TbPtSb [F-43m], Li on Sb's site | ML-r2SCAN with HSE06 band edges (remark: further charges may be stable; 4f levels left out) | (0/+) level relative to the valence band maximum: 0.0 eV
monoclinic MgY4S7(001) slab [No. 8], from the bulk band edges | ML-r2SCAN+rVV10 | ionization potential (IP): 5.6 eV